Approximate values from a learned model for real and hypothetical materials (not first-principles results)

With ML-HSE06, we obtain for Mg2InO4 in Cm, no. 8 a predicted energy gap of 2.85 eV.

Calculations on MnSn2Se4 in Pnma, no. 62 with ML-HSE06 yield a predicted energy gap of 0.52 eV.